A fitted model's guesses for real and hypothetical materials (not first-principles results).

non-crystalline In–Ge–Te (3 at.% In, 24 at.% Ge and 73 at.% Te) / ML-r²SCAN (remark: a learned potential made the glass) / DC dielectric constant 28.3